Neural-network predictions

When Cs₆Pd₃S₂Br₆F₂₂ (Pmmm) is calculated with ML-r2SCAN+rVV10, the m_e* is 5.3 m_e.

When the (111) surface plane of Pt (platinum) (Fm-3m) is calculated with ML-DFT (r2SCAN), the energy of adsorption of OH (r²SCAN meta-GGA) is 0.61 eV.